Surrogate-model predictions

estimated r2SCAN+rVV10 gives NbC(100) covered by Ni(110) a work of separation of 3.03 J/m². estimated r2SCAN+rVV10 gives Pm-3m Ni3Si(110) on Im-3m Ir3Ge7(110) a work of separation of 3.66 J/m². estimated r2SCAN+rVV10 gives SrMoO4(101) covered by Pd7Se4(110) (remark: this method failed a lab check: work of separation) a work of separation of 0.71 J/m². estimated r2SCAN+rVV10 gives FeAl3Si2(001) covered by TaB2(10-12) a work of separation of 3.53 J/m².